Values estimated by a neural network for real and hypothetical materials (not calculations).

[ML-r2SCAN+rVV10] P-3m1 SrMg2Sb2(0001) on I4/m Nb5Se4(100) (remark: this method failed a lab check): work of separation per unit area = 0.60 J/m^2
[ML-r2SCAN+rVV10 with HSE06 band edges] orthorhombic SrSnO3(010) with a cubic BaSe(100) overlayer: valence band offset Ev(film) − Ev(substrate) = 2.02 eV
[ML-r2SCAN+rVV10] KTeCN in Pnma: me* = 0.98 m0
[ML-DFT (r2SCAN)] HfNb5C4 in C2/m: bulk modulus B0 = 230 GPa
[ML-r2SCAN+U] Ni29Ir2O32 in R-3m (remark: without LO-TO splitting): highest-frequency Γ mode without LO–TO splitting = 612 cm^-1
[ML-DFT (r2SCAN)] amorphous SiO2/HfO2 with an oxide layer of 50% Li and 50% W, at 3.6×10¹⁴ cations/cm² (remark: a learned potential made the glass; this method failed a lab check; the HfO2 is largely crystalline): Vt shift = -0.651 V
[ML-r2SCAN+rVV10 with HSE06 band edges] monolayer phosphorene contacted by CuZn(110) (remark: this method failed a lab check): n-SBH = 0.46 eV
[ML-r2SCAN+rVV10] stack of two IrRuTe4 monolayers (remark: this method failed a lab check): separation energy per unit area = 0.742 J/m^2